Q: What does an ML model of a dielectric-dependent hybrid + spin-orbit coupling give for the junction between BaSn0.25Ti0.75O3 and Ba0.5Sr0.5ZrO3 (substrate: PbZrO3(001)) (remark: this method failed a lab check)?
A: The band offset VBM(BaSn0.25Ti0.75O3) − VBM(Ba0.5Sr0.5ZrO3) is 0.59 eV.

Task: estimate the ML model of a dielectric-dependent hybrid + spin-orbit coupling result for BaSnO3/KTaO3 on BaZrO3(001) (remark: this method failed a lab check).
Answer: band offset VBM(BaSnO3) − VBM(KTaO3) -0.39 eV

Q: What does an ML model of a dielectric-dependent hybrid + spin-orbit coupling give for the junction between Ba0.5Pb0.5Ti0.75Ge0.25O3 and K0.5Ag0.5Ta0.25Nb0.75O3 (substrate: SrHfO3(001)) (remark: this method failed a lab check)?
A: The band offset VBM(Ba0.5Pb0.5Ti0.75Ge0.25O3) − VBM(K0.5Ag0.5Ta0.25Nb0.75O3) is 0.26 eV.

Q: What does an ML model of a dielectric-dependent hybrid + spin-orbit coupling give for the junction between LaGa0.75Sc0.25O3 and AgTaO3 (substrate: Ba0.5Sr0.5TiO3(001)) (remark: this method failed a lab check)?
A: The band offset VBM(LaGa0.75Sc0.25O3) − VBM(AgTaO3) is -0.65 eV.

Task: estimate the ML model of a dielectric-dependent hybrid + spin-orbit coupling result for β-Al0.5In0.25Ga1.25O3/β-Al0.75In0.25GaO3 on β-Al1.25Ga0.75O3(−201) (remark: this method failed a lab check).
Answer: band offset VBM(β-Al0.5In0.25Ga1.25O3) − VBM(β-Al0.75In0.25GaO3) 0.11 eV

Q: What does an ML model of a dielectric-dependent hybrid + spin-orbit coupling give for AgTaO3/Sr0.5Pb0.5TiO3 on La0.5Bi0.5Ga0.75In0.25O3(001) (remark: this method failed a lab check)?
A: The band offset VBM(AgTaO3) − VBM(Sr0.5Pb0.5TiO3) is -0.50 eV.

Q: What does an ML model of a dielectric-dependent hybrid + spin-orbit coupling give for the junction between BiIn0.75Lu0.25O3 and PbTiO3 (substrate: KNbO3(001)) (remark: this method failed a lab check)?
A: The band offset VBM(BiIn0.75Lu0.25O3) − VBM(PbTiO3) is -0.19 eV.

Task: estimate the ML model of a dielectric-dependent hybrid + spin-orbit coupling result for the junction between Sr0.5Ca0.5Hf0.75Sn0.25O3 and Ba0.5Ca0.5SnO3 (substrate: SrTiO3(001)) (remark: this method failed a lab check).
Answer: band offset VBM(Sr0.5Ca0.5Hf0.75Sn0.25O3) − VBM(Ba0.5Ca0.5SnO3) 0.21 eV

Task: estimate the ML model of a dielectric-dependent hybrid + spin-orbit coupling result for AgTa0.75Nb0.25O3/La0.5Bi0.5GaO3 on Ba0.5Sr0.5HfO3(001) (remark: this method failed a lab check).
Answer: band offset VBM(AgTa0.75Nb0.25O3) − VBM(La0.5Bi0.5GaO3) 0.11 eV

Task: estimate the ML model of a dielectric-dependent hybrid + spin-orbit coupling result for the junction between Sr0.5Ca0.5TiO3 and CaGeO3 (substrate: La0.5Y0.5Ga0.25Sc0.75O3(001)) (remark: this method failed a lab check).
Answer: band offset VBM(Sr0.5Ca0.5TiO3) − VBM(CaGeO3) 0.34 eV

Q: What does an ML model of a dielectric-dependent hybrid + spin-orbit coupling give for the junction between LaAl0.5Y0.5O3 and CaHfO3 (substrate: KTaO3(001)) (remark: this method failed a lab check)?
A: The band offset VBM(LaAl0.5Y0.5O3) − VBM(CaHfO3) is 0.43 eV.

Q: What does an ML model of a dielectric-dependent hybrid + spin-orbit coupling give for the junction between AgNbO3 and LaScO3 (substrate: BiScO3(001)) (remark: this method failed a lab check)?
A: The band offset VBM(AgNbO3) − VBM(LaScO3) is 0.89 eV.

Q: What does an ML model of a dielectric-dependent hybrid + spin-orbit coupling give for KNbO3/KNb0.75Sb0.25O3 on Ba0.5Sr0.5TiO3(001) (remark: this method failed a lab check)?
A: The band offset VBM(KNbO3) − VBM(KNb0.75Sb0.25O3) is 0.23 eV.

Task: estimate the ML model of a dielectric-dependent hybrid + spin-orbit coupling result for the junction between β-AlIn0.5Ga0.5O3 and β-(Al0.25Ga0.75)2O3 (substrate: β-Al0.5In0.25Ga1.25O3(−201)) (remark: this method failed a lab check).
Answer: band offset VBM(β-AlIn0.5Ga0.5O3) − VBM(β-Al0.5Ga1.5O3) 0.21 eV

Q: What does an ML model of a dielectric-dependent hybrid + spin-orbit coupling give for the junction between KTaO3 and SrSnO3 (substrate: BaSnO3(001)) (remark: this method failed a lab check)?
A: The band offset VBM(KTaO3) − VBM(SrSnO3) is 0.55 eV.

Q: What does an ML model of a dielectric-dependent hybrid + spin-orbit coupling give for the junction between NaTaO3 and BiYO3 (substrate: NaTa0.5Sb0.5O3(001)) (remark: this method failed a lab check)?
A: The band offset VBM(NaTaO3) − VBM(BiYO3) is -1.51 eV.

Task: estimate the ML model of a dielectric-dependent hybrid + spin-orbit coupling result for the junction between Sr0.5Ca0.5SnO3 and KTaO3 (substrate: Ba0.5Pb0.5Sn0.5Ti0.5O3(001)) (remark: this method failed a lab check).
Answer: band offset VBM(Sr0.5Ca0.5SnO3) − VBM(KTaO3) -0.57 eV

Task: estimate the ML model of a dielectric-dependent hybrid + spin-orbit coupling result for the junction between SrZrO3 and SrSnO3 (substrate: Ba0.5Pb0.5TiO3(001)) (remark: this method failed a lab check).
Answer: band offset VBM(SrZrO3) − VBM(SrSnO3) 0.24 eV

Q: What does an ML model of a dielectric-dependent hybrid + spin-orbit coupling give for the junction between Sr0.5Pb0.5SnO3 and AgNbO3 (substrate: Sr0.5Pb0.5HfO3(001)) (remark: this method failed a lab check)?
A: The band offset VBM(Sr0.5Pb0.5SnO3) − VBM(AgNbO3) is -0.31 eV.

Task: estimate the ML model of a dielectric-dependent hybrid + spin-orbit coupling result for the junction between CaSnO3 and BiScO3 (substrate: LaGa0.5Sc0.5O3(001)) (remark: this method failed a lab check).
Answer: band offset VBM(CaSnO3) − VBM(BiScO3) -1.66 eV

Q: What does an ML model of a dielectric-dependent hybrid + spin-orbit coupling give for β-Ga2O3/β-Al1.25Ga0.75O3 on β-In0.25Ga1.75O3(−201) (remark: this method failed a lab check)?
A: The band offset VBM(β-Ga2O3) − VBM(β-Al1.25Ga0.75O3) is 0.25 eV.

Task: estimate the ML model of a dielectric-dependent hybrid + spin-orbit coupling result for the junction between AgNbO3 and Y0.5Bi0.5ScO3 (substrate: BiScO3(001)) (remark: this method failed a lab check).
Answer: band offset VBM(AgNbO3) − VBM(Y0.5Bi0.5ScO3) 0.02 eV

Q: What does an ML model of a dielectric-dependent hybrid + spin-orbit coupling give for the junction between β-Al1.25In0.5Ga0.25O3 and β-Al1.25In0.25Ga0.5O3 (substrate: β-Ga2O3(010)) (remark: this method failed a lab check)?
A: The band offset VBM(β-Al1.25In0.5Ga0.25O3) − VBM(β-Al1.25In0.25Ga0.5O3) is -0.01 eV.

Task: estimate the ML model of a dielectric-dependent hybrid + spin-orbit coupling result for K0.5Na0.5NbO3/SrSn0.75Ti0.25O3 on SrHfO3(001) (remark: this method failed a lab check).
Answer: band offset VBM(K0.5Na0.5NbO3) − VBM(SrSn0.75Ti0.25O3) 0.61 eV

Task: estimate the ML model of a dielectric-dependent hybrid + spin-orbit coupling result for the junction between Ba0.5Pb0.5SnO3 and LaInO3 (substrate: LaInO3(001)) (remark: this method failed a lab check).
Answer: band offset VBM(Ba0.5Pb0.5SnO3) − VBM(LaInO3) -0.11 eV

Task: estimate the ML model of a dielectric-dependent hybrid + spin-orbit coupling result for the junction between Ca0.5Pb0.5Zr0.5Ge0.5O3 and NaSbO3 (substrate: AgTaO3(001)) (remark: this method failed a lab check).
Answer: band offset VBM(Ca0.5Pb0.5Zr0.5Ge0.5O3) − VBM(NaSbO3) 1.77 eV

Q: What does an ML model of a dielectric-dependent hybrid + spin-orbit coupling give for the junction between PbTiO3 and K0.5Ag0.5Ta0.5Sb0.5O3 (substrate: KTaO3(001)) (remark: this method failed a lab check)?
A: The band offset VBM(PbTiO3) − VBM(K0.5Ag0.5Ta0.5Sb0.5O3) is 1.22 eV.

Task: estimate the ML model of a dielectric-dependent hybrid + spin-orbit coupling result for the junction between KTaO3 and PbHfO3 (substrate: CaZrO3(001)) (remark: this method failed a lab check).
Answer: band offset VBM(KTaO3) − VBM(PbHfO3) -0.89 eV

Q: What does an ML model of a dielectric-dependent hybrid + spin-orbit coupling give for the junction between PbTiO3 and Sr0.5Ca0.5SnO3 (substrate: SrHf0.5Ti0.5O3(001)) (remark: this method failed a lab check)?
A: The band offset VBM(PbTiO3) − VBM(Sr0.5Ca0.5SnO3) is 1.87 eV.

Q: What does an ML model of a dielectric-dependent hybrid + spin-orbit coupling give for the junction between La0.5Bi0.5ScO3 and Sr0.5Pb0.5Zr0.5Hf0.5O3 (substrate: La0.5Bi0.5ScO3(001)) (remark: this method failed a lab check)?
A: The band offset VBM(La0.5Bi0.5ScO3) − VBM(Sr0.5Pb0.5Zr0.5Hf0.5O3) is -0.02 eV.

Task: estimate the ML model of a dielectric-dependent hybrid + spin-orbit coupling result for the junction between KTa0.5Nb0.5O3 and KNbO3 (substrate: SrZr0.75Sn0.25O3(001)) (remark: this method failed a lab check).
Answer: band offset VBM(KTa0.5Nb0.5O3) − VBM(KNbO3) -0.08 eV

Q: What does an ML model of a dielectric-dependent hybrid + spin-orbit coupling give for the junction between SrZrO3 and LaAl0.75Y0.25O3 (substrate: LaLuO3(001)) (remark: this method failed a lab check)?
A: The band offset VBM(SrZrO3) − VBM(LaAl0.75Y0.25O3) is -0.55 eV.